{"formula": "H-terminated diamond(111)–PdTe2 interface", "xc": "ML-r2SCAN with HSE06 band edges", "remark": "this method failed a lab check", "electron barrier height [eV]": 4.80}
{"formula": "CoAl on diamond(110)", "xc": "ML-r2SCAN with HSE06 band edges", "remark": "this method failed a lab check", "electron barrier height [eV]": 4.20}
{"formula": "AlGaN2(10-10)–ScNi2Ga interface", "xc": "ML-r2SCAN with HSE06 band edges", "remark": "this method failed a lab check", "electron barrier height [eV]": 1.72}
{"formula": "GaAs(110)–ScPd3 interface", "xc": "ML-r2SCAN with HSE06 band edges", "remark": "this method failed a lab check", "electron barrier height [eV]": 0.57}
{"formula": "Si(111)–Pd2As interface", "xc": "ML-r2SCAN with HSE06 band edges", "remark": "this method failed a lab check", "electron barrier height [eV]": 0.61}
{"formula": "Si(111)–RhGa interface, with Se segregated at the interface", "xc": "ML-r2SCAN with HSE06 band edges", "remark": "this method failed a lab check", "electron barrier height [eV]": 0.45}
{"formula": "Cd2SeTe(001)–Pd3B interface", "xc": "ML-r2SCAN with HSE06 band edges", "remark": "this method failed a lab check", "electron barrier height [eV]": 0.15}
{"formula": "GaSb(110)–Pd2Ga interface", "xc": "ML-r2SCAN with HSE06 band edges", "remark": "this method failed a lab check", "electron barrier height [eV]": 0.36}
{"formula": "ErAu2 on ZnTe(110)", "xc": "ML-r2SCAN with HSE06 band edges", "remark": "this method failed a lab check; 4f levels left out", "electron barrier height [eV]": 0.86}
{"formula": "Si(001)–Lu5Si3 interface, with Ir segregated at the interface", "xc": "ML-r2SCAN with HSE06 band edges", "remark": "this method failed a lab check", "electron barrier height [eV]": 0.20}
{"formula": "CdS(10-10)–Zr2Si interface", "xc": "ML-r2SCAN with HSE06 band edges", "remark": "this method failed a lab check", "electron barrier height [eV]": 0.04}
{"formula": "O-terminated diamond(111)–LaRu2 interface", "xc": "ML-r2SCAN with HSE06 band edges", "remark": "this method failed a lab check", "electron barrier height [eV]": 4.20}
{"formula": "Hf2Ni on Si(111)", "xc": "ML-r2SCAN with HSE06 band edges", "remark": "this method failed a lab check", "electron barrier height [eV]": 0.38}
{"formula": "Zr3Cu4Si2 on Ge(001)", "xc": "ML-r2SCAN with HSE06 band edges", "remark": "this method failed a lab check", "electron barrier height [eV]": 0.46}
{"formula": "AlSb(001)–OsO2 interface", "xc": "ML-r2SCAN with HSE06 band edges", "remark": "this method failed a lab check", "electron barrier height [eV]": 1.20}
{"formula": "Ge(001)–W interface", "xc": "ML-r2SCAN with HSE06 band edges", "remark": "this method failed a lab check", "electron barrier height [eV]": 0.60}